At the ML-r2SCAN meta-GGA level, TmBe3Cr9W3 (P-4m2) shows a density of states at the Fermi level of 0.382 per eV per atom.
At the ML-r2SCAN meta-GGA level, Zn$_2$PdY$_3$ (P4/mmm) shows a density of states at the Fermi level of 0.653 per eV per atom.
According to ML-r2SCAN meta-GGA, Au$_3$Ga$_2$Y (P4/mmm) has a density of states at the Fermi level of 0.362 per eV per atom.
According to ML-r2SCAN meta-GGA, PdAg$_3$NbLa$_2$ (Pmm2) has a density of states at the Fermi level of 0.666 per eV per atom.
At the ML-r2SCAN meta-GGA level, Zr$_4$GePN$_2$ (P$\bar{6}$m2) shows a density of states at the Fermi level of 0.342 per eV per atom.
At the ML-r2SCAN meta-GGA level, InZr$_3$Sc$_3$ (P6$_3$/m) shows a density of states at the Fermi level of 0.94 per eV per atom.
According to ML-r2SCAN+rVV10, VP$_2$ (C2/m) has a density of states at the Fermi level of 0.097 per eV per atom.
According to ML-r2SCAN meta-GGA, CoGa$_2$Ni$_4$ (I4/mmm) has a density of states at the Fermi level of 0.553 per eV per atom.
At the ML-r2SCAN meta-GGA level, Ga$_3$Au$_2$Ca (C2/m) shows a density of states at the Fermi level of 0.341 per eV per atom.
At the ML-r2SCAN meta-GGA level, AlRu$_4$Zr$_5$ (P4/mmm) shows a density of states at the Fermi level of 0.311 per eV per atom.
According to ML-r2SCAN meta-GGA, MnPd$_8$P$_2$ (Cm) has a density of states at the Fermi level of 0.371 per eV per atom.
At the ML-r2SCAN meta-GGA level, Al$_5$Mn$_2$Ge$_5$ (Cmcm) shows a density of states at the Fermi level of 0.281 per eV per atom.